Sr3TaCr2O9 (space group P-1) was studied in ML-r2SCAN+U, where its distance to the next conduction band of its spin equals 1.18 eV.

Mn3WO8 (space group P2) was studied in ML-r2SCAN+U, where its distance to the next conduction band of its spin equals 0.20 eV.

Within ML-r2SCAN+U, PVWO6 (space group P-31c) is found to have a distance to the next conduction band of its spin of 0.04 eV.

Within ML-r2SCAN+rVV10, K3NpPu2S6 (space group C2/m) is found to have a distance to the next conduction band of its spin of 0.02 eV.